Sr9Al7Zn5Ga14 (space group #8) by ML-DFT (r2SCAN) → plasma frequency ω_p 2.76 eV
La12Nb4Se21O7 (space group #2) by ML-DFT (r2SCAN) → electron band mass 3.8 m_0
ordered MgTe0.5S0.5(01-12) slab (space group #166), from the bulk band edges by ML-hybrid DFT (HSE06) → ionisation energy 5.20 eV
lithium metaaluminate (space group #122), O(i) by ML-hybrid DFT (HSE06) (remark: further charges may be stable) → (−1/0) acceptor level above the valence band 3.92 eV
MoO3Cl2H4 (space group #167) by ML-r2SCAN+U+rVV10 → shear modulus 11.7 GPa
NaLaNb2O7 (space group #119) by ML-r2SCAN+U (remark: without LO-TO splitting) → top zone-centre optical mode 883 cm-1
ordered PdSe0.5S0.5(111) slab (space group #81) by ML-DFT (r2SCAN) → vacuum work function 5.30 eV
NaLiH16N8Cl8O16 (space group Pm) by ML-r2SCAN+rVV10 → electron band mass 8.0 m_0
CsSbTe2(0001) slab (space group #166) by ML-r2SCAN+rVV10 → surface energy σ 0.34 J/m2
technetium (space group #223), dilute-limit Fe incorporation by ML-DFT (r2SCAN) → dissolution energy from the elemental solute 0.05 eV
AgSbS2 (space group P21/c), (001) surface, from the bulk band edges by ML-DFT (r2SCAN) → ionisation energy 5.39 eV
interface of Ca0.5Pb0.5Zr0.75Hf0.25O3 with PbTiO3, pseudomorphic on Ba0.5Sr0.5TiO3(001) by an ML model of a dielectric-dependent hybrid+SOC (remark: this method failed a lab check) → CBO (PbTiO3 − Ca0.5Pb0.5Zr0.75Hf0.25O3) -1.96 eV